Source of all values: a machine-learned model estimating the named method's output, not calculations or measurements. Some random noise has been added.

For a system consisting of LaAlO3 (R-3c) with the Li_i defect sitting right next to the W interstitial, the ML-predicted HSE06 association energy (energy released on pairing, with all species neutral) is 0.95 eV.
The ML-predicted HSE06 functional places the pair binding energy (neutral charge states, negative if unbound) for Hf occupying one Ti site with Al at an interstitial site as its nearest neighbour in anatase TiO2 at about 0.9 eV.
Using ML-predicted HSE06, we find that the pair binding strength (energy by which the neutral pair lies below its separate neutral constituents) for a defect pair in zinc-blende GaSb with S substituting for Sb next to Bi at a site normally held by Sb is about 0.8 eV.
We consider the Au_i defect at the interface that Si(111) forms with CoSi (remark: an idealized interface), for which the ML-predicted r2SCAN dopant segregation energy is about -2.69 eV.
Method: ML-predicted HSE06; property: vacancy-dopant cluster binding energy (amount by which the neutral cluster lies below all its isolated neutral parts); structure: a vacancy with two Ga and two Bi on neighbouring lattice sites in germanium; value: about 4.4 eV.
For a complex of Hf at a site normally held by Ge and the Zr-on-Si substitution at nearest-neighbour separation in SiGe, the association energy (energy released on pairing, with all species neutral) expected from ML-predicted HSE06 is 2.43 eV.
